Estimates from a network trained on simulations for possibly hypothetical materials (not calculations).

Ba4Mn3O10 (Cmce), O vacancy hopping, ion charge: -2, path: the easiest / ML-r2SCAN+U on a learned potential's paths / migration barrier: 0.62 eV
LaP3PbS12SiSn2 (P1), interstitial La diffusion, ion charge: 1, path: the easiest / ML-HSE06 on a learned potential's paths / migration barrier: 1.25 eV
CePRu (P-62m), Ce vacancy hopping, path: the easiest / ML-r2SCAN on a learned potential's paths / migration barrier: 2.09 eV
Ni11O18 (C2/m), O vacancy hopping, ion charge: 2, path: the easiest / ML-r2SCAN+U on a learned potential's paths / migration barrier: 1.75 eV
Be2GeO4 (R-3), Be migration by the vacancy mechanism, charge: 2, path: the easiest / ML-HSE06 on a learned potential's paths / migration barrier: 1.46 eV
GeO4Ta (C2/c), Ge vacancy hopping, ion charge: 2, path: the easiest / ML-r2SCAN on a learned potential's paths / migration barrier: 1.78 eV
lutetium nitride (P63mc), interstitial Lu diffusion, ion charge: 3, path: the easiest / ML-r2SCAN on a learned potential's paths / migration barrier: 1.25 eV
Ga2Ge2O7 (C2/c), Ge vacancy hopping, ion charge: 2, path: the easiest / ML-HSE06 on a learned potential's paths / migration barrier: 1.66 eV
indium arsenide (F-43m), interstitial In diffusion, ion charge: 3, path: the easiest / ML-r2SCAN+rVV10 on a learned potential's paths / migration barrier: 0.74 eV
BaTa2O6 (C222), Ba migration by the vacancy mechanism, charge: 2, path: the easiest / ML-HSE06 on a learned potential's paths / migration barrier: 2.34 eV
RhFe6Ge6 (P6/mmm), Fe migration by the vacancy mechanism, path: the easiest / ML-r2SCAN on a learned potential's paths / migration barrier: 1.47 eV
PtS2Zr6 (P-62m), S vacancy hopping, path: the easiest / ML-r2SCAN on a learned potential's paths / migration barrier: 1.91 eV
Sc4Te3 (R-3m), interstitial Sc diffusion, path: the easiest / ML-r2SCAN+rVV10 on a learned potential's paths / migration barrier: 0.81 eV
K3LaAs2 (Ibam), La migration by the vacancy mechanism, charge: 3, path: the easiest / ML-r2SCAN+rVV10 on a learned potential's paths / migration barrier: 1.11 eV
BaAl4O7 (C2/c), Ba migration by the vacancy mechanism, charge: 2, path: the easiest / ML-HSE06 on a learned potential's paths / migration barrier: 2.45 eV
cubic perovskite rubidium strontium fluoride, F vacancy hopping, ion charge: -1, path: the easiest / ML-r2SCAN on a learned potential's paths / migration barrier: 0.11 eV
Ge4Pd3Se (P-1), Ge vacancy hopping, ion charge: 2, path: the easiest / ML-HSE06 on a learned potential's paths / migration barrier: 0.74 eV
divanadium carbide (P-3m1), vanadium vacancy hopping, path: the easiest / ML-r2SCAN on a learned potential's paths / migration barrier: 2.22 eV
CeTe (P63/mmc), Ce migration by the interstitial mechanism, path: the easiest / ML-r2SCAN on a learned potential's paths / migration barrier: 0.87 eV
BSc3Sn (Pm-3m), interstitial Sn diffusion, path: the easiest / ML-r2SCAN on a learned potential's paths / migration barrier: 1.06 eV
ordered Zn0.5Cd0.5Cl2 (Cc), Zn vacancy hopping, ion charge: 2, path: the easiest / ML-r2SCAN+U+rVV10 on a learned potential's paths / migration barrier: 0.82 eV
BaCsHf6N9 (P1), Hf vacancy hopping, ion charge: 2, path: the easiest / ML-r2SCAN on a learned potential's paths / migration barrier: 2.52 eV
AsCo3Mn3Sb (Ama2), Sb vacancy hopping, path: the easiest / ML-HSE06 on a learned potential's paths / migration barrier: 1.18 eV
GeO32Rb32Th7 (P3m1), interstitial O diffusion, path: the easiest / ML-r2SCAN on a learned potential's paths / migration barrier: 1.21 eV
ordered In0.75Ga0.25Sb0.5P0.5 (C2/c), In vacancy hopping, ion charge: 3, path: the easiest / ML-r2SCAN+rVV10 on a learned potential's paths / migration barrier: 1.35 eV
AgInTe2 (I-42d), Ag migration by the vacancy mechanism, charge: 1, path: the easiest / ML-HSE06 on a learned potential's paths / migration barrier: 0.75 eV
BaSrGe (Pnma), Sr migration by the interstitial mechanism, charge: 2, path: the easiest / ML-r2SCAN on a learned potential's paths / migration barrier: 0.38 eV
RuSbTe (Pnnm), Ru migration by the interstitial mechanism, path: the easiest / ML-r2SCAN on a learned potential's paths / migration barrier: 1.16 eV
In2NiSi2 (P-3m1), interstitial In diffusion, path: the easiest / ML-r2SCAN on a learned potential's paths / migration barrier: 0.36 eV
Sr2SiO4 (Pnma), Sr migration by the vacancy mechanism, charge: 2, path: the easiest / ML-HSE06 on a learned potential's paths / migration barrier: 1.03 eV
Mg4ScY3 (P1), interstitial Mg diffusion, path: the easiest / ML-r2SCAN on a learned potential's paths / migration barrier: 0.28 eV
C9H10NO12Tb (P-1), O migration by the vacancy mechanism, charge: -2, path: the easiest / ML-HSE06 on a learned potential's paths / migration barrier: 0.90 eV